Values estimated by a neural network for real and hypothetical materials.

## amorphous Ni60Nb22Si18 oxide
ML-r2SCAN+rVV10 results
remark: a learned potential made the glass
formation energy E_f: -2.31 eV/atom

## Si0.48B0.28N0.24 glass (mass density 2.415 g cm⁻³)
ML-r2SCAN+rVV10 results
remark: a learned potential made the glass
formation energy E_f: -0.22 eV/atom

## H41Nb29Si30 glass (mass density 2.101 g cm⁻³)
ML-r2SCAN+rVV10 results
remark: a learned potential made the glass
formation energy E_f: -0.05 eV/atom

## amorphous C61Si39 at 2.351 g/cm³
ML-r2SCAN+rVV10 results
remark: a learned potential made the glass
formation energy E_f: 0.48 eV/atom

## amorphous Al50Sr40Ti10 oxide
ML-r2SCAN+rVV10 results
remark: a learned potential made the glass
formation energy E_f: -3.27 eV/atom

## amorphous Fe61Co24Ge15
ML-r2SCAN results
remark: a learned potential made the glass
formation energy E_f: 0.03 eV/atom

## amorphous Co61Nb20Ge8Zr11
ML-r2SCAN results
remark: a learned potential made the glass
formation energy E_f: -0.05 eV/atom

## La0.77Si0.13Hf0.1O1.615 glass
ML-r2SCAN+rVV10 results
remark: a learned potential made the glass
formation energy E_f: -3.66 eV/atom

## Pb0.65Zn0.28Sn0.07O1.07 glass
ML-r2SCAN+rVV10 results
remark: a learned potential made the glass
formation energy E_f: -1.37 eV/atom

## amorphous Ta50Sc50 oxide
ML-r2SCAN+rVV10 results
remark: a learned potential made the glass
formation energy E_f: -3.40 eV/atom

## amorphous In13Y6P69Te12
ML-r2SCAN+rVV10 results
remark: a learned potential made the glass
formation energy E_f: -0.24 eV/atom

## La0.88P0.06B0.06OxNy glass (N/(N+O) = 0.06)
ML-r2SCAN+rVV10 results
remark: a learned potential made the glass
formation energy E_f: -3.46 eV/atom